Estimates, from a fitted model

Columns: ML-estimated highest phonon frequency [cm⁻¹]; ML-estimated elastic modulus E [GPa]; ML-estimated heat conductivity [W/(m K)]
NiP₂H₄C₆Br₂ | 3371, 21.8, 2.68
RbSiNO | 1170, 94, 3.19
AuCsSe₄ | 262, 21.6, 0.66
Ti₄MnSb₆ | 272, 129, 5.7
MoNd₂S₃O₁₂ | 1176, 72, 1.74
NaAs₂Pd₂ | 242, 64, 24.2
CuBaS₂ | 357, 62, 1.09
Sr11Sb4O5 | 318, 79, 1.53